Values estimated by a neural network for possibly hypothetical materials (not first-principles results):

| Formula | Functional | Remark | Threshold shift [V] |
|---|---|---|---|
| amorphous SiO2/HfO2 with an oxide layer of 75% Yb and 25% Zr | ML-r²SCAN | a learned potential made the glass; this method failed a lab check; the HfO2 is largely crystalline | -0.199 |
| stack with a mixed oxide of carbon (75%) and polonium (25%) between amorphous SiO2 and amorphous HfO2 | ML-r²SCAN | a learned potential made the glass; this method failed a lab check; the HfO2 is largely crystalline | -1.037 |
| stack with a mixed oxide of calcium (75%) and zirconium (25%) between amorphous SiO2 and amorphous HfO2 | ML-r²SCAN | a learned potential made the glass; this method failed a lab check; the HfO2 is largely crystalline | -0.691 |
| a-SiO2/BeO_x/a-HfO2 (3.6×10¹⁴ Be atoms/cm² in the interlayer) | ML-r²SCAN | a learned potential made the glass; this method failed a lab check; the HfO2 is largely crystalline | 0.054 |
| stack with a mixed oxide of gallium (75%) and thallium (25%) between amorphous SiO2 and amorphous HfO2 | ML-r²SCAN | a learned potential made the glass; this method failed a lab check; the HfO2 is largely crystalline | -0.350 |
| stack with a mixed oxide of boron (75%) and gadolinium (25%) between amorphous SiO2 and amorphous HfO2 | ML-r²SCAN | a learned potential made the glass; this method failed a lab check; the HfO2 is largely crystalline | -0.263 |
| stack with a mixed oxide of tellurium (75%) and magnesium (25%) between amorphous SiO2 and amorphous HfO2 | ML-r²SCAN | a learned potential made the glass; this method failed a lab check; the HfO2 is largely crystalline | -0.727 |
| amorphous SiO2/HfO2 with an oxide layer of 75% Gd and 25% Te | ML-r²SCAN | a learned potential made the glass; this method failed a lab check; the HfO2 is largely crystalline | -0.466 |
| stack with a mixed oxide of boron (75%) and molybdenum (25%) between amorphous SiO2 and amorphous HfO2 | ML-r²SCAN | a learned potential made the glass; this method failed a lab check; the HfO2 is largely crystalline | -0.197 |
| amorphous SiO2/HfO2 with an oxide layer of 75% Ga and 25% U | ML-r²SCAN | a learned potential made the glass; this method failed a lab check; the HfO2 is largely crystalline | 0.070 |
| a-SiO2/a-HfO2 (P oxide layer) | ML-r²SCAN | a learned potential made the glass; this method failed a lab check; the HfO2 is largely crystalline | -0.478 |
| stack with a mixed oxide of vanadium (75%) and polonium (25%) between amorphous SiO2 and amorphous HfO2 | ML-r²SCAN | a learned potential made the glass; this method failed a lab check; the HfO2 is largely crystalline | -0.601 |
| amorphous SiO2/HfO2 with an oxide layer of 50% Ba and 50% P | ML-r²SCAN | a learned potential made the glass; this method failed a lab check; the HfO2 is largely crystalline | -0.846 |
| stack with a mixed oxide of lithium (75%) and gallium (25%) between amorphous SiO2 and amorphous HfO2 | ML-r²SCAN | a learned potential made the glass; this method failed a lab check; the HfO2 is largely crystalline | -0.702 |
| stack with a mixed oxide of barium (75%) and neodymium (25%) between amorphous SiO2 and amorphous HfO2 | ML-r²SCAN | a learned potential made the glass; this method failed a lab check; the HfO2 is largely crystalline | -1.200 |
| a-SiO2/a-HfO2 (Zr oxide layer) | ML-r²SCAN | a learned potential made the glass; this method failed a lab check; the HfO2 is largely crystalline | -0.091 |
| stack with a mixed oxide of thorium (75%) and strontium (25%) between amorphous SiO2 and amorphous HfO2 | ML-r²SCAN | a learned potential made the glass; this method failed a lab check; the HfO2 is largely crystalline | -0.614 |
| stack with a mixed oxide of actinium (50%) and titanium (50%) between amorphous SiO2 and amorphous HfO2 | ML-r²SCAN | a learned potential made the glass; this method failed a lab check; the HfO2 is largely crystalline | -0.376 |
| amorphous SiO2/HfO2 with an oxide layer of 75% Eu and 25% Ce | ML-r²SCAN | a learned potential made the glass; this method failed a lab check; the HfO2 is largely crystalline | -0.434 |
| stack with a mixed oxide of lanthanum (75%) and silver (25%) between amorphous SiO2 and amorphous HfO2 | ML-r²SCAN | a learned potential made the glass; this method failed a lab check; the HfO2 is largely crystalline | -0.815 |
| amorphous SiO2/HfO2 with an oxide layer of 50% Li and 50% Y | ML-r²SCAN | a learned potential made the glass; this method failed a lab check; the HfO2 is largely crystalline | -0.668 |
| a-SiO2/(Ac,Tl)Ox/a-HfO2 (interlayer with Ac:Tl = 50:50 and 3.6×10¹⁴ cations cm⁻²) | ML-r²SCAN | a learned potential made the glass; this method failed a lab check; the HfO2 is largely crystalline | -0.909 |
| amorphous SiO2/HfO2 with an oxide layer of 75% Pm and 25% Sn | ML-r²SCAN | a learned potential made the glass; this method failed a lab check; the HfO2 is largely crystalline | -0.437 |
| amorphous SiO2/HfO2 with an oxide layer of 50% Cs and 50% P | ML-r²SCAN | a learned potential made the glass; this method failed a lab check; the HfO2 is largely crystalline | -1.283 |